All values below are estimates from a machine-learned model of what the named method would give, not calculations or measurements. Some random noise has been added.

Our estimated HSE06 estimate of the interstitial trapping energy for one chlorine atom in an interstitial position added to a vacancy with three Mg on neighbouring lattice sites in diamond-cubic Ge (Fd-3m) (remark: all defects neutral) is 4.2 eV.
Density functional theory with estimated HSE06 puts the neutral-interstitial binding energy for one vanadium atom in an interstitial position held at a vacancy whose nearest neighbours include one N in diamond cubic Si (Fd-3m) at about 3.6 eV.
According to estimated HSE06, the total cluster binding energy for a vacancy decorated with two Te and two Al on adjacent substitutional sites in diamond cubic elemental silicon (Fd-3m) (remark: all defects neutral) equals 7.69 eV.
In the case of a vacancy decorated with one In and one B on adjacent substitutional sites in diamond cubic Si (Fd$\bar{3}$m, no. 227), the total binding energy (neutral cluster relative to all its separate neutral parts, positive if bound) from estimated HSE06 is about 2.6 eV.
We consider W on Si's site next to interstitial F in zinc-blende SiGe (F-43m, an ordered alloy), for which the estimated HSE06 binding energy Eb (neutral pair from neutral constituents, positive = bound) is 1.37 eV.
Entry for the complex formed when the hydrogen interstitial joins a vacancy with three Sb on neighbouring lattice sites in diamond-cubic Ge: estimated HSE06 capture energy (drop in energy on adding one neutral interstitial to the neutral cluster) = about 2.00 eV.
For the attachment energy (one extra neutral interstitial joining a neutral cluster, positive if bound) for one chromium atom in an interstitial position added to a vacant site bordered by four P in substitutional positions in Ge, the estimated HSE06 value is 4.0 eV.
The value we adopt for the estimated HSE06 binding energy (positive if they attract) (between neutral defects) of a tellurium substitutional neighboring a palladium substitutional in diamond cubic Si is about 2.1 eV.
The pairing energy (energy released on pairing) for neutral defects that estimated HSE06 assigns to the Ru–Bi complex (Ruᵢ–Bi_Si) in Si is 0.23 eV.
The estimated HSE06 value of the binding energy Eb (energy released on pairing) for neutral pair from neutral constituents for a substitutional vanadium atom next to Ti at an interstitial site in Ge (germanium) is 2.3 eV.
At the estimated HSE06 level, the binding energy (positive if they attract) (between neutral defects) for substitutional tellurium paired with substitutional niobium in α-Ge is about 1.0 eV.
Note on a vacancy with two Al and one Mg on neighbouring lattice sites in diamond cubic Si (Fd3̄m) (remark: all defects neutral): total cluster binding energy with estimated HSE06 is about 4.1 eV.
The short answer is that the estimated HSE06 pair binding energy (neutral defects, energy released on pairing) for a defect pair of a beryllium substitutional on germanium and interstitial manganese in zinc-blende SiGe (ordered alloy) is 2.0 eV.
The estimated HSE06 result for the pairing energy (positive if bound) for neutral pair from neutral constituents of Ag on Ge's site next to interstitial Nb in diamond-cubic Ge (Fd-3m) is about 2.5 eV.
For a vacancy with four Zn on neighbouring lattice sites in diamond-cubic Ge (Fd-3m) after capturing an interstitial sodium atom, estimated HSE06 gives the trap binding energy (last interstitial only, all species neutral, positive if trapped) as 1.91 eV.
